Machine-learning estimates, not calculations

Formula & Theory & Remark & Interfacial work of separation [J/m2] \\
\hline
Pmmn Cu₃Al (100) grown on P2/c MgWO₄ (010) & estimated r²SCAN+rVV10 & this method failed a lab check: work of separation & 0.88 \\
I4/mmm Sr4P2O(001) on Pn-3m SiC2N4(100) & estimated r²SCAN+rVV10 & - & 0.81 \\
I4̄2m Cu₂ZnSiTe₄ (001) grown on Pm3̄m BaSnO₃ (110) & estimated r²SCAN+rVV10 & - & 0.81 \\
Fm3̄m YH₂ (111) grown on Pm3̄m HoTl (100) & estimated r²SCAN+rVV10 & - & 1.61 \\